Estimates for ideal, clean interfaces

compound	functional	remark	result
film of PtSi(100) on HfN(100)	ML-predicted r2SCAN+rVV10	-	separation work 2.85 J/m²
P-4m2 AlInP2(100) [zincblende (110)] on P4/nmm SmSF(001)	ML-predicted r2SCAN+rVV10	-	separation work 0.77 J/m²
Fm-3m NdSb(100) on R32 Ni3Se2(10-11)	ML-predicted r2SCAN+rVV10	-	separation work 1.16 J/m²
film of Ge(100) on TiCoSb(110)	ML-predicted r2SCAN+rVV10	-	separation work 2.45 J/m²
film of Ir2Si(010) on V3S(110)	ML-predicted r2SCAN+rVV10	-	separation work 3.81 J/m²
Pm-3m ScRh3(100) on Fd-3m YPt2(110)	ML-predicted r2SCAN+rVV10	-	separation work 3.51 J/m²
film of Sc3InN(110) on IrAs3(110)	ML-predicted r2SCAN+rVV10	this method failed a lab check: work of separation	separation work 3.03 J/m²
film of TiRu(100) on LiF(100)	ML-predicted r2SCAN+rVV10	this method failed a lab check: work of separation	separation work 0.56 J/m²
film of Tl(10-11) on SrS(100)	ML-predicted r2SCAN+rVV10	this method failed a lab check: work of separation	separation work 0.49 J/m²
film of RuAl(100) on Al(100)	ML-predicted r2SCAN+rVV10	-	separation work 5.66 J/m²
film of NdS(100) on Ru2Si(001)	ML-predicted r2SCAN+rVV10	-	separation work 2.41 J/m²
film of NiSi2(111) on rhombohedral Ga2O3(0001)	ML-predicted r2SCAN+rVV10	this method failed a lab check: work of separation	separation work 1.24 J/m²
film of TbMg(100) on K2SO4(001)	ML-predicted r2SCAN+rVV10	this method failed a lab check: work of separation	separation work 0.67 J/m²
La(001) on V-ended VB2(0001) (aluminium diboride structure)	ML-predicted r2SCAN+rVV10	this method has passed no lab check, and failed one on pairs that react	ideal work of separation (W_sep) 2.83 J/m²
film of ZnTe(111)B on CaCd2P2(0001)	ML-predicted r2SCAN+rVV10	-	separation work 0.63 J/m²
film of LuMg(100) on NbB2(0001)	ML-predicted r2SCAN+rVV10	-	separation work 4.69 J/m²
film of Ti2InN(0001) on HfMo2(110)	ML-predicted r2SCAN+rVV10	-	separation work 4.4 J/m²
I4/mmm In(110) on R-3 Mo3Te4(10-11)	ML-predicted r2SCAN+rVV10	-	separation work 0.93 J/m²
P63/mmc VP(10-10) on Fm-3m CaS(100)	ML-predicted r2SCAN+rVV10	this method failed a lab check: work of separation	separation work 0.39 J/m²
film of LaPt2(111) on CaAg(001)	ML-predicted r2SCAN+rVV10	-	separation work 1.86 J/m²
film of BaPbO3(100) on Ba4Ta2O9(10-10)	ML-predicted r2SCAN+rVV10	-	separation work 0.67 J/m²
film of NbPd3(101) on Au(111)	ML-predicted r2SCAN+rVV10	-	separation work 3.85 J/m²
film of ZrN(100) on Y2Ge2O7(001)	ML-predicted r2SCAN+rVV10	this method failed a lab check: work of separation	separation work 1.79 J/m²
film of Y2C3(100) on Ti3AlC(100)	ML-predicted r2SCAN+rVV10	-	separation work 3.02 J/m²
film of tetragonal MoO2(100) on Tc(0001)	ML-predicted r2SCAN+rVV10	-	separation work 3.28 J/m²
film of LuMg(111) on TmNiSb(110)	ML-predicted r2SCAN+rVV10	this method failed a lab check: work of separation	separation work 2.32 J/m²
film of Nb3Se4(10-10) on Pd3Sn(110)	ML-predicted r2SCAN+rVV10	-	separation work 1.82 J/m²
film of ZnCl2(010) on BaZnO2(01-12)	ML-predicted r2SCAN+rVV10	-	separation work 1.23 J/m²
film of Tc(10-10) on NbSe2(0001)	ML-predicted r2SCAN+rVV10	-	separation work 2.11 J/m²
film of Au(100) on KBrO3(11-20)	ML-predicted r2SCAN+rVV10	this method failed a lab check: work of separation	separation work 0.54 J/m²
film of Gd2BiO2(101) on PdTe(0001)	ML-predicted r2SCAN+rVV10	-	separation work 1.48 J/m²
film of BeS(100) on ZnWO4(010)	ML-predicted r2SCAN+rVV10	-	separation work 1.59 J/m²